Estimates for ideal, clean interfaces

Task: estimate the ML-estimated r²SCAN+rVV10 result for Im$\bar{3}$m Na (110) on Fddd SrN$_6$ (001) (remark: this method failed a lab check: work of separation).
Answer: work of separation W$_{sep}$ 0.44 J/m²

Q: What does ML-estimated r²SCAN+rVV10 give for P2$_1$/m TaSe$_3$ (10$\bar{1}$) on P$\bar{3}$m1 Li$_2$CeP$_2$ (0001) (remark: this method failed a lab check: work of separation)?
A: The work of separation W$_{sep}$ is 0.36 J/m².

Q: What does ML-estimated r²SCAN+rVV10 give for Fddd TiSi$_2$ (001) on Fm$\bar{3}$m PaN (100)?
A: The work of separation W$_{sep}$ is 2.44 J/m².

Task: estimate the ML-estimated r²SCAN+rVV10 result for Pnma NaMgF3(001) on F-43m CdSe(110).
Answer: work of separation W$_{sep}$ 0.35 J/m²

Task: estimate the ML-estimated r²SCAN+rVV10 result for P$\bar{6}$2m TaN (10$\bar{1}$1) on I4$_1$/a SrZnF$_4$ (001) (remark: this method failed a lab check: work of separation).
Answer: work of separation W$_{sep}$ 1.52 J/m²

Q: What does ML-estimated r²SCAN+rVV10 give for P4/nmm TaMoN (001) on P6/mmm LaGa$_2$ (0001)?
A: The work of separation W$_{sep}$ is 1.84 J/m².

Task: estimate the ML-estimated r²SCAN+rVV10 result for P4/mmm PdHg(111) on Fm-3m YSe(100).
Answer: work of separation W$_{sep}$ 1.92 J/m²

Task: estimate the ML-estimated r²SCAN+rVV10 result for P43212 Cu2S(101) on P4/nmm LaCuOS(001).
Answer: work of separation W$_{sep}$ 1.25 J/m²

Q: What does ML-estimated r²SCAN+rVV10 give for Fd$\bar{3}$m HfMo$_2$ (100) on F$\bar{4}$3m AlP (100) (remark: this method failed a lab check: work of separation)?
A: The work of separation W$_{sep}$ is 4.46 J/m².

Task: estimate the ML-estimated r²SCAN+rVV10 result for F$\bar{4}$3m NbRuSb (110) on P4/nmm BaZrN$_2$ (001).
Answer: work of separation W$_{sep}$ 1.3 J/m²

Q: What does ML-estimated r²SCAN+rVV10 give for P6/mmm SrPd$_5$ (0001) on Fdd2 PtF$_4$ (100) (remark: this method failed a lab check: work of separation)?
A: The work of separation W$_{sep}$ is 2.49 J/m².

Q: What does ML-estimated r²SCAN+rVV10 give for P6$_3$/mmc Ti$_2$AlC (0001) on P2$_1$2$_1$2$_1$ Ag$_2$GeO$_3$ (010) (remark: this method failed a lab check: work of separation)?
A: The work of separation W$_{sep}$ is 5.24 J/m².

Q: What does ML-estimated r²SCAN+rVV10 give for P6$_3$/mcm Y$_5$Ge$_3$ (0001) on R$\bar{3}$m RbSmSe$_2$ (0001) (remark: this method failed a lab check: work of separation)?
A: The work of separation W$_{sep}$ is 0.79 J/m².

Q: What does ML-estimated r²SCAN+rVV10 give for Fm$\bar{3}$m Co$_2$MnGa (110) on P6/mmm NbAu$_2$ (11$\bar{2}$0)?
A: The work of separation W$_{sep}$ is 3.99 J/m².

Q: What does ML-estimated r²SCAN+rVV10 give for Pm$\bar{3}$m TiRu (110) on Pm$\bar{3}$m LuMg (100)?
A: The work of separation W$_{sep}$ is 3.29 J/m².

Q: What does ML-estimated r²SCAN+rVV10 give for P4$_2$/mnm FeF$_2$ (001) on P$\bar{4}$m2 HgCdTe$_2$ (001) [zincblende (100)]?
A: The work of separation W$_{sep}$ is 0.52 J/m².

Task: estimate the ML-estimated r²SCAN+rVV10 result for P$\bar{3}$m1 Ta$_2$C (0001) on Fd$\bar{3}$m LaNi$_2$ (111).
Answer: work of separation W$_{sep}$ 3.35 J/m²

Task: estimate the ML-estimated r²SCAN+rVV10 result for P4$_2$/mnm CrO$_2$ (101) on P4/mmm CuAu (101).
Answer: work of separation W$_{sep}$ 1.6 J/m²

Task: estimate the ML-estimated r²SCAN+rVV10 result for Fd$\bar{3}$m NdMg$_2$ (110) on Pbcn V$_2$C (110).
Answer: work of separation W$_{sep}$ 3.15 J/m²

Task: estimate the ML-estimated r²SCAN+rVV10 result for R$\bar{3}$m Bi$_3$Se$_4$ (0001) on P2/c YTaO$_4$ (010) (remark: this method failed a lab check: work of separation).
Answer: work of separation W$_{sep}$ 0.34 J/m²

Task: estimate the ML-estimated r²SCAN+rVV10 result for Fm$\bar{3}$m DyH$_2$ (111) on R$\bar{3}$m PtCoO$_2$ (0001).
Answer: work of separation W$_{sep}$ 4.95 J/m²

Q: What does ML-estimated r²SCAN+rVV10 give for P$\bar{3}$m1 SiTe$_2$ (0001) on Fd$\bar{3}$m C (111) (remark: this method failed a lab check: work of separation)?
A: The work of separation W$_{sep}$ is 2 J/m².

Task: estimate the ML-estimated r²SCAN+rVV10 result for I$\bar{4}$ Cu$_2$ZnSnS$_4$ (001) on Cmc2$_1$ Bi$_2$GeO$_5$ (100).
Answer: work of separation W$_{sep}$ 0.89 J/m²

Task: estimate the ML-estimated r²SCAN+rVV10 result for ruthenium diboride-type OsB$_2$ (210) covered by Rh (001) (remark: this method has passed no lab check, and failed one on pairs that react).
Answer: work of separation W$_{sep}$ 4.31 J/m²

Q: What does ML-estimated r²SCAN+rVV10 give for Fd$\bar{3}$m HfMo$_2$ (100) on Pca2$_1$ CoAsS (100) (remark: this method failed a lab check: work of separation)?
A: The work of separation W$_{sep}$ is 4.12 J/m².

Q: What does ML-estimated r²SCAN+rVV10 give for P$\bar{3}$m1 PtSe$_2$ (0001) on P6$_3$/mmc Tc (0001)?
A: The work of separation W$_{sep}$ is 1.91 J/m².

Q: What does ML-estimated r²SCAN+rVV10 give for Im-3m K(110) on P63/mmc Ti3Al(20-21)?
A: The work of separation W$_{sep}$ is 0.91 J/m².

Task: estimate the ML-estimated r²SCAN+rVV10 result for I-4 Cu2ZnGeTe4(001) on I-43m Li3NbO4(100).
Answer: work of separation W$_{sep}$ 0.57 J/m²

Q: What does ML-estimated r²SCAN+rVV10 give for I$\bar{4}$2m V$_3$S (110) on P2$_1$3 CoSi (100)?
A: The work of separation W$_{sep}$ is 3.54 J/m².

Q: What does ML-estimated r²SCAN+rVV10 give for Pm$\bar{3}$m TiRu (111) on P6$_3$/mmc Zr$_3$Al$_3$C$_5$ (0001)?
A: The work of separation W$_{sep}$ is 3.37 J/m².

Q: What does ML-estimated r²SCAN+rVV10 give for Pbcn FeAl$_3$Si$_2$ (110) on Fm$\bar{3}$m Al (111)?
A: The work of separation W$_{sep}$ is 2.08 J/m².

Q: What does ML-estimated r²SCAN+rVV10 give for P4/mmm CoPt (001) on P6$_3$/mmc Na$_3$Sb (10$\bar{1}$0) (remark: this method failed a lab check: work of separation)?
A: The work of separation W$_{sep}$ is 1.69 J/m².